| compound | space group | system | method | remark | ionization energy [eV] |
|---|---|---|---|---|---|
| K4SiGeAs2P2 | No. 5 | (112)-oriented surface | ML-r2SCAN+rVV10 | - | 3.03 |
| scandium tantalate | No. 109 | (101)-oriented surface | ML-r2SCAN | - | 7.39 |
| SrLi16Mn2SnS13 | No. 22 | (103)-oriented surface | ML-r2SCAN+rVV10 | - | 4.25 |
| InGaS3 | No. 159 | (10-10)-oriented surface | ML-r2SCAN+rVV10 | - | 6.32 |
| LiBe2InS4 | No. 121 | (001)-oriented surface | ML-r2SCAN+rVV10 | - | 5.83 |
| MgVAsO6 | No. 163 | (10-12)-oriented surface | ML-r2SCAN | - | 7.60 |
| InGeTaO6 | P42nm | (110) surface | ML-r2SCAN+rVV10 | - | 7.71 |
| Ba3SrN2F2 | No. 8 | (111)-oriented surface | ML-r2SCAN+rVV10 | - | 2.06 |
| MnGe2S4 | No. 2 | (001)-oriented surface | ML-r2SCAN+rVV10 | - | 5.37 |
| SrZrO3 | P2 | (001) surface | ML-r2SCAN | - | 5.11 |
| Rb2AgDyCl6 | No. 225 | (110)-oriented surface | ML-r2SCAN+rVV10 | 4f levels left out | 6.71 |
| Mg2Si2C3 | No. 137 | (001)-oriented surface | ML-r2SCAN | - | 2.73 |
| SrKScTe3 | No. 63 | (130)-oriented surface | ML-r2SCAN | - | 4.46 |
| CsSr2CuGa2W2O12 | No. 2 | (001)-oriented surface | ML-r2SCAN+U | - | 2.40 |
| LaY3Ti2Ta2N10 | No. 38 | (010)-oriented surface | ML-r2SCAN | - | 4.06 |
| Th6IrCl15 | Im-3m | (321) surface | ML-r2SCAN+rVV10 | - | 4.07 |
| WY2O6 | No. 2 | (1-10)-oriented surface | ML-r2SCAN+rVV10 | - | 6.76 |
| HfW4O10 | No. 113 | (110)-oriented surface | ML-r2SCAN | - | 4.88 |
| Fr3VO4 | No. 62 | (011)-oriented surface | ML-r2SCAN+rVV10 | - | 3.99 |
| RbTlHg2Se4 | I222 | (010) surface | ML-r2SCAN | - | 6.02 |
| Fr8B6P4Pd2O17 | P4/mmm | (001) surface | ML-r2SCAN | - | 3.01 |
| magnesium sulfide | No. 194 | (0001)-oriented surface | ML-r2SCAN | - | 6.12 |
| Rb2KMg2F7 | No. 212 | (100)-oriented surface | ML-r2SCAN | - | 6.66 |
| CsCuO | Cmcm | (110) surface | ML-r2SCAN | - | 1.62 |
| NaInGeSe4 | I-4 | (112) surface | ML-r2SCAN+rVV10 | - | 5.82 |
| KNa2NbO4 | No. 121 | (101)-oriented surface | ML-r2SCAN | - | 4.86 |
| Tl(OH)F2·H2O | Cm | (010) surface | ML-r2SCAN+rVV10 | - | 7.87 |
| CsInO2 | Pbca | (102) surface | ML-r2SCAN | - | 3.44 |
| Cs3Ca2F7 | R3 | (10-17) surface | ML-r2SCAN | - | 6.42 |
| Ca4BiBr5 | No. 12 | (20-1)-oriented surface | ML-r2SCAN+rVV10 | - | 4.42 |
| silver orthogermanate | No. 86 | (111)-oriented surface | ML-r2SCAN | - | 5.94 |
| Bi2ZnZrO6 | P21 | (001) surface | ML-r2SCAN | - | 5.64 |